Estimates for ideal, clean interfaces

Fm-3m Co2FeAl(100) on Fm-3m Ca(110) / ML-estimated r²SCAN+rVV10 / ideal work of separation: 2.58 J/m²
zinc-blende BeTe(110) on rock-salt NiO(100) / ML-estimated r²SCAN+rVV10 / ideal work of separation: 0.57 J/m²
Imm2 Cu2SnTe3(010) on R-3m Sb(0001) / ML-estimated r²SCAN+rVV10 / ideal work of separation: 0.26 J/m²
cubic YSb(100) on L12 CuAu₃(100) / ML-estimated r²SCAN+rVV10 / ideal work of separation: 1.93 J/m²
D03 LaMg₃(111) on cubic TbHg(110) / ML-estimated r²SCAN+rVV10 / ideal work of separation: 1.91 J/m²
β-BaO₂H₂(001) on trigonal Er₂O₂Se(0001) / ML-estimated r²SCAN+rVV10 / ideal work of separation: 0.93 J/m²
WC-type MoP(0001) on hexagonal Pm(0001) / ML-estimated r²SCAN+rVV10 / ideal work of separation: 3.67 J/m²
tetragonal WSi₂(101) on anti-ThCr2Si2-type Gd₂BiO₂(103) / ML-estimated r²SCAN+rVV10 / ideal work of separation: 1.74 J/m²
cubic ScPd₃(100) on tetragonal CuMnAs(001) / ML-estimated r²SCAN+rVV10 / ideal work of separation: 4.14 J/m²
R-3m Ti5Al2C3(0001) on Fm-3m Rh2P(110) / ML-estimated r²SCAN+rVV10 / ideal work of separation: 4.53 J/m²
CuAu(101) bonded to VSi₂(0001) / ML-estimated r²SCAN+rVV10 (remark: this method has passed no lab check, and failed one on pairs that react) / ideal work of separation: 2.91 J/m²
orthorhombic IrSi(011) on tetragonal HfH₂(101) / ML-estimated r²SCAN+rVV10 / ideal work of separation: 3.15 J/m²
tetragonal ZrH₂(101) on β′-TaRu(101) / ML-estimated r²SCAN+rVV10 / ideal work of separation: 3.29 J/m²
δ-Ni₂Si(101) on hexagonal Zr(0001) / ML-estimated r²SCAN+rVV10 / ideal work of separation: 4.4 J/m²
hexagonal TiB₂(0001) on cubic ThN(100) / ML-estimated r²SCAN+rVV10 / ideal work of separation: 3.61 J/m²
cubic LaCd(100) on cubic LaSe(100) / ML-estimated r²SCAN+rVV10 / ideal work of separation: 1.13 J/m²
scheelite-type CaZnF₄(112) on chalcopyrite-type CuPN₂(110) / ML-estimated r²SCAN+rVV10 / ideal work of separation: 1.11 J/m²
Pm-3n Nb3Te(111) on Pm-3m NbIr3(100) / ML-estimated r²SCAN+rVV10 / ideal work of separation: 4.87 J/m²
tetragonal ZrH₂(101) on tetragonal MoO₂(100) / ML-estimated r²SCAN+rVV10 / ideal work of separation: 1.91 J/m²
I4/mmm Sm2O2Te(103) on P-4m2 InGaAs2(100) [zincblende (110)] / ML-estimated r²SCAN+rVV10 / ideal work of separation: 0.68 J/m²
V(110) bonded to ZnGa₂O₄(001) / ML-estimated r²SCAN+rVV10 (remark: this method failed a lab check: a work of adhesion's change between two substrates) / ideal work of separation: 2.49 J/m²
cubic ThN(111) on monoclinic MgGeO₃(110) / ML-estimated r²SCAN+rVV10 (remark: this method failed a lab check: work of separation) / ideal work of separation: 2.41 J/m²
trigonal Ni₂In₃(01-11) on cubic Nb₃Sn(111) / ML-estimated r²SCAN+rVV10 / ideal work of separation: 2.85 J/m²
Na(110) on C(111) (diamond structure) / ML-estimated r²SCAN+rVV10 (remark: this method failed its lab check) / ideal work of separation: 0.88 J/m²
monoclinic As₂Te₃(001) on orthorhombic BaCu₂Se₂(101) / ML-estimated r²SCAN+rVV10 / ideal work of separation: 0.63 J/m²
body-centered tetragonal In(101) on cubic SrTl(110) / ML-estimated r²SCAN+rVV10 / ideal work of separation: 1.25 J/m²
hexagonal InGaO₃(10-10) on monoclinic HgCdO₂(010) / ML-estimated r²SCAN+rVV10 / ideal work of separation: 0.97 J/m²
hexagonal Ti(10-10) on monoclinic In₆S₇(001) / ML-estimated r²SCAN+rVV10 (remark: this method failed a lab check: work of separation) / ideal work of separation: 3.45 J/m²
hexagonal Hf₅Si₃(10-10) on orthorhombic CaZrO₃(100) / ML-estimated r²SCAN+rVV10 (remark: this method failed a lab check: work of separation) / ideal work of separation: 2.46 J/m²
hexagonal LaGa₂(0001) on rhombohedral InGaZnO₄(11-20) / ML-estimated r²SCAN+rVV10 (remark: this method failed a lab check: work of separation) / ideal work of separation: 2.83 J/m²
wolframite NiWO₄(120) on orthorhombic Na₃AgO₂(001) / ML-estimated r²SCAN+rVV10 / ideal work of separation: 0.9 J/m²
I4/m Ti4O5(001) on I4/mcm Pt3Ge(101) / ML-estimated r²SCAN+rVV10 / ideal work of separation: 2.74 J/m²